Machine-learning estimates, not calculations

[ML-HSE06] monoclinic HfO2, extra, interstitial N atom beside La substituting for Hf (remark: shallow levels aren't counted): -2/-4 level relative to the VBM = 3.92 eV
[ML-predicted HSE06] α-quartz SiO2, substitutional F on the O site in the first coordination shell of the K_i defect (remark: shallow levels aren't counted): transition level above valence band (0/-2) = 7.47 eV